A fitted model's guesses for known or invented materials

Calculations on InOs/a-HfSiO₄ with ML-r²SCAN (remark: a learned potential made the glass; this method failed a lab check) yield an effective work function of 4.20 eV.
With ML-r²SCAN, we obtain for Ru₃Sr/a-HfO₂ (remark: a learned potential made the glass; this method failed a lab check) an effective work function of 3.33 eV.
Calculations on largely disordered TcNb/a-Al₂O₃, with 7 interfacial O atoms per nm² with ML-r²SCAN (remark: a learned potential made the glass; this method failed a lab check) yield an effective work function of 4.64 eV.
Calculations on Nb₃Ru/a-ZrO₂ with ML-r²SCAN (remark: a learned potential made the glass; this method failed a lab check) yield an effective work function of 3.94 eV.
Calculations on crystalline MoAlC2 on amorphous Al2O3 with ML-r²SCAN (remark: a learned potential made the glass; this method failed a lab check) yield an effective work function of 3.76 eV.
Calculations on Os₃Nb/a-Al₂O₃ with ML-r²SCAN (remark: a learned potential made the glass; this method failed a lab check) yield an effective work function of 4.34 eV.
Calculations on largely disordered Ba₃Ir/a-Al₂O₃ with ML-r²SCAN (remark: a learned potential made the glass; this method failed a lab check) yield an effective work function of 3.13 eV.
With ML-r²SCAN, we obtain for PtTl/a-ZrO₂ (remark: a learned potential made the glass; this method failed a lab check) an effective work function of 4.20 eV.
Calculations on crystalline TaWN₂/a-Al₂O₃ with ML-r²SCAN (remark: a learned potential made the glass; this method failed a lab check) yield an effective work function of 4.83 eV.
With ML-r²SCAN, we obtain for Bi on amorphous ZrO2 (remark: a learned potential made the glass; this method failed a lab check) an effective work function of 4.38 eV.
With ML-r²SCAN, we obtain for Mn₃W/a-HfO₂ (remark: a learned potential made the glass; this method failed a lab check) an effective work function of 4.00 eV.
With ML-r²SCAN, we obtain for Zr3Bi on amorphous SiO2 (remark: a learned potential made the glass; this method failed a lab check) an effective work function of 3.90 eV.
With ML-r²SCAN, we obtain for Sc₃Al/a-HfO₂ (remark: a learned potential made the glass; this method failed a lab check) an effective work function of 3.35 eV.
With ML-r²SCAN, we obtain for Sr₃Mo/a-HfO₂ (remark: a learned potential made the glass; this method failed a lab check) an effective work function of 3.25 eV.
With ML-r²SCAN, we obtain for PbTc on amorphous ZrO2 (remark: a learned potential made the glass; this method failed a lab check) an effective work function of 4.17 eV.
With ML-r²SCAN, we obtain for TaN/a-SiO₂ (remark: a learned potential made the glass; this method failed a lab check) an effective work function of 3.96 eV.
Calculations on crystalline Hf₃WN₄/a-Al₂O₃, with 2 interfacial O atoms per nm² with ML-r²SCAN (remark: a learned potential made the glass; this method failed a lab check) yield an effective work function of 4.03 eV.
With ML-r²SCAN, we obtain for WSr/a-HfO₂ (remark: a learned potential made the glass; this method failed a lab check) an effective work function of 3.27 eV.
With ML-r²SCAN, we obtain for NbV/a-Al₂O₃, with 7 interfacial O atoms per nm² (remark: a learned potential made the glass; this method failed a lab check) an effective work function of 4.33 eV.
With ML-r²SCAN, we obtain for largely disordered HfY on amorphous HfO2 (remark: a learned potential made the glass; this method failed a lab check) an effective work function of 3.38 eV.
Calculations on crystalline AlSn/a-HfO₂ with ML-r²SCAN (remark: a learned potential made the glass; this method failed a lab check) yield an effective work function of 3.63 eV.
Calculations on CoLa/a-HfO₂, with 7 interfacial O atoms per nm² with ML-r²SCAN (remark: a learned potential made the glass; this method failed a lab check) yield an effective work function of 3.42 eV.
Calculations on LaMg on amorphous HfO2 with ML-r²SCAN (remark: a learned potential made the glass; this method failed a lab check) yield an effective work function of 3.27 eV.
With ML-r²SCAN, we obtain for Tc₃V/a-HfSiO₄ (remark: a learned potential made the glass; this method failed a lab check) an effective work function of 4.28 eV.
Calculations on crystalline FeCrN₂/a-HfO₂ with ML-r²SCAN (remark: a learned potential made the glass; this method failed a lab check) yield an effective work function of 4.21 eV.
Calculations on Pt₃Ag/a-Al₂O₃, with 4.5 interfacial O atoms per nm² with ML-r²SCAN (remark: a learned potential made the glass; this method failed a lab check) yield an effective work function of 6.10 eV.
Calculations on crystalline Ti₃Hf/a-HfO₂, with 7 interfacial O atoms per nm² with ML-r²SCAN (remark: a learned potential made the glass; this method failed a lab check) yield an effective work function of 3.61 eV.
Calculations on Ca3Ru on amorphous SiO2 with ML-r²SCAN (remark: a learned potential made the glass; this method failed a lab check) yield an effective work function of 2.97 eV.
With ML-r²SCAN, we obtain for ZnCu on amorphous ZrO2 with 4.5 O/nm² between them (remark: a learned potential made the glass; this method failed a lab check) an effective work function of 4.59 eV.
Calculations on Al3Au on amorphous ZrO2 with ML-r²SCAN (remark: a learned potential made the glass; this method failed a lab check) yield an effective work function of 3.62 eV.
Calculations on Ti3Al on amorphous Al2O3 with ML-r²SCAN (remark: a learned potential made the glass; this method failed a lab check) yield an effective work function of 3.74 eV.
Calculations on ReTi/a-ZrO₂, with 7 interfacial O atoms per nm² with ML-r²SCAN (remark: a learned potential made the glass; this method failed a lab check) yield an effective work function of 3.93 eV.